# Learned estimates of DFT results

According to ML-r²SCAN+rVV10, HgPbSe₂O [P1] has an electron mass (along c) of 0.45 m_e.

At the ML-r²SCAN+U level, V₂SiO₄ [Pnma] shows an electron mass (along c) of 0.54 m_e.

According to ML-r²SCAN, Ac2NFTe [I-4m2] has an electron mass (along c) of 0.94 m_e.

According to ML-r²SCAN+U, Li2Mn(CO3)(VO4) [P21/m] has an electron mass (along c) of 4.5 m_e.

According to ML-r²SCAN+rVV10, CsAgSnBr6 [P312] has an electron mass (along c) of 1.18 m_e.

At the ML-r²SCAN level, BaMgTe2O7 [Ama2] shows an electron mass (along c) of 1.52 m_e.

According to ML-r²SCAN, CuPdBr₄ [Pc] has an electron mass (along c) of 3.5 m_e.

According to ML-r²SCAN, SrCaF4 [P4/mmm] has an electron mass (along c) of 0.61 m_e.

According to ML-r²SCAN, CdUO4 [Cmmm] has an electron mass (along c) of 6.7 m_e.

According to ML-r²SCAN+rVV10, Mg₂SI₂ [R-3m] has an electron mass (along c) of 1.92 m_e.

At the ML-r²SCAN+rVV10 level, Ba6N3Br2F [P-3m1] shows an electron mass (along c) of 0.83 m_e.

According to ML-r²SCAN, C12H28O4P2PtS4 [P-1] has an electron mass (along c) of 4.1 m_e.

At the ML-r²SCAN level, FeIn₂Se₄ [I-4] shows an electron mass (along c) of 1.03 m_e.

At the ML-r²SCAN level, C₆H₁₄N₄ [P2₁/c] shows an electron mass (along c) of 2.46 m_e.

According to ML-r²SCAN+rVV10, Sr₁₇As₁₀PdCl₈ [Fddd] has an electron mass (along c) of 1.39 m_e.

At the ML-r²SCAN+rVV10 level, C₅H₄INO [Pna2₁] shows an electron mass (along c) of 4.8 m_e.

According to ML-r²SCAN, Cs₂Hf(BO₃)₂ [R-3m] has an electron mass (along c) of 1.18 m_e.

At the ML-r²SCAN level, YWO4 [C2/c] shows an electron mass (along c) of 1.40 m_e.

At the ML-r²SCAN level, Ca₂BiGaO₆ [Cm] shows an electron mass (along c) of 0.48 m_e.

At the ML-r²SCAN level, KGaS₂O₈ [C2/c] shows an electron mass (along c) of 0.63 m_e.

According to ML-r²SCAN+rVV10, BiInSn₂S₅ [Cmc2₁] has an electron mass (along c) of 0.66 m_e.

According to ML-r²SCAN, CaYReO₆ [P312] has an electron mass (along c) of 1.70 m_e.

According to ML-r²SCAN, HfCr₂O₈ [Pmn2₁] has an electron mass (along c) of 2.28 m_e.

At the ML-r²SCAN level, Hf₃Co₆Te₅Mo₂O₃₀ [P2/m] shows an electron mass (along c) of 5.6 m_e.

According to ML-r²SCAN+U, Ba₅Y₈Mn₄O₂₁ [I4/m] has an electron mass (along c) of 1.57 m_e.

At the ML-r²SCAN level, SrSeO₃ [R3c] shows an electron mass (along c) of 1.41 m_e.

According to ML-r²SCAN, RbClO2 [Cmcm] has an electron mass (along c) of 1.12 m_e.

At the ML-r²SCAN+rVV10 level, Cu₃In₃SnSe₈ [P-4] shows an electron mass (along c) of 0.087 m_e.

According to ML-r²SCAN+rVV10, HgGa2Te4 [I-4] has an electron mass (along c) of 0.182 m_e.

At the ML-r²SCAN level, LiTa₃O₈ [Ibam] shows an electron mass (along c) of 1.08 m_e.

According to ML-r²SCAN, MgO₂ [Immm] has an electron mass (along c) of 2.00 m_e.

According to ML-r²SCAN+rVV10, K₂HfP₂ [Fmmm] has an electron mass (along c) of 0.85 m_e.